* Y3Ni4(01-12) surface (R-3m, no. 166): ML-r²SCAN+rVV10 E_surf 1.56 J m⁻²
* LaOs3RhB4(10-1) surface (P2, no. 3): ML-r2SCAN E_surf 2.12 J m⁻²
* RbNdCdTe3(010) surface (Cmcm, no. 63): ML-r2SCAN E_surf 0.19 J m⁻²
* Cu2WTe4(102) surface (I-42m, no. 121): ML-r2SCAN E_surf 0.32 J m⁻²
* NaAg3TiTeSe3 (Pnma), (101) surface: ML-r²SCAN+rVV10 E_surf 0.36 J m⁻²
* YNiSi3 (Pnma), (001) surface: ML-r2SCAN E_surf 1.52 J m⁻²
* Mg2Ti5Mn5Cd3Te20(110) surface (P4/mmm, no. 123): ML-r2SCAN E_surf 0.31 J m⁻²
* Rh13S3(106) surface (Amm2, no. 38): ML-r2SCAN E_surf 1.58 J m⁻²
* Hf13Sc2Cu3Te4Os2 (R3m), (10-11) surface: ML-r2SCAN E_surf 1.42 J m⁻²
* HfWO3(121) surface (Pnma, no. 62): ML-r²SCAN+rVV10 E_surf 1.73 J m⁻²
* CsCoRhSe3(10-1) surface (P2_1/m, no. 11): ML-r²SCAN+rVV10 E_surf 0.36 J m⁻²
* Ti2ZnCu4Se5S(011) surface (P-1, no. 2): ML-r2SCAN E_surf 0.30 J m⁻²
* V3Mo5 (P4/mmm), (001) surface: ML-r2SCAN E_surf 3.31 J m⁻²
* CaYGa6(100) surface (Pmm2, no. 25): ML-r2SCAN E_surf 0.84 J m⁻²
* Cu2MgGeTeSe3(010) surface (Cm, no. 8): ML-r²SCAN+rVV10 E_surf 0.65 J m⁻²
* Mn4Zn2Se(111) surface (Fd-3m, no. 227): ML-r²SCAN+rVV10 E_surf 1.06 J m⁻²